Task: estimate the ML-r2SCAN+rVV10 result for a-Te80Se17Sb3 (remark: a learned potential made the glass).
Answer: Young's modulus E 18.4 GPa

Task: estimate the ML model of a dielectric-dependent hybrid + spin-orbit coupling result for the β-Ga1.5Al0.5O3–β-Al0.25In0.25Ga1.5O3 heterointerface on a (010) β-Al0.25Ga1.75O3 substrate (remark: this method failed a lab check).
Answer: valence band offset of β-Al0.5Ga1.5O3 with respect to β-Al0.25In0.25Ga1.5O3 0.04 eV

Task: estimate the ML-r2SCAN+rVV10 result for antifluorite Mg2Si(110) deposited on tetragonal BiOBr(001) (remark: this method failed a lab check).
Answer: interfacial work of separation 0.34 J/m²

Q: What does ML-r²SCAN give for Ce2RhSi3 (P6/mmm, no. 191)?
A: The bulk modulus B_0 is 97 GPa.

Task: estimate the ML-r²SCAN result for AlGaN2(000-1) with a Li overlayer.
Answer: interfacial energy -0.05 J/m²

Q: What does ML-r2SCAN+rVV10 give for bilayer Ta3SiTe6 (remark: this method failed a lab check)?
A: The work of adhesion is 0.362 J/m².

Task: estimate the ML-r2SCAN+rVV10 result for YRh4Zn3 (P4/mmm, no. 123).
Answer: bulk modulus B_0 170 GPa

Q: What does ML-HSE06 give for an indium-on-cadmium substitution (In_{Cd}) in AgCuCdSiSe4 (I-4, no. 82) (remark: further charges may be stable)?
A: The transition level ε(+/0) measured from the VBM is 1.33 eV.

Task: estimate the ML-r²SCAN result for the (021) surface of ScGe2 (scandium digermanide) (Cmcm, no. 63).
Answer: E_ads(H) from r2SCAN -0.17 eV

Task: estimate the ML-r2SCAN+rVV10 result for BaAg3Zn2 (P6/mmm, no. 191).
Answer: ΔH_f -0.17 eV atom⁻¹

Q: What does ML-r²SCAN give for Ge2Cr(NaO3)3(310) surface (C2/c, no. 15)?
A: The E_ads(O) from r2SCAN is 2.55 eV.

Task: estimate the ML-r²SCAN result for Pr2Lu3Ga2Ge12 (Ibam, no. 72).
Answer: bulk modulus B_0 78 GPa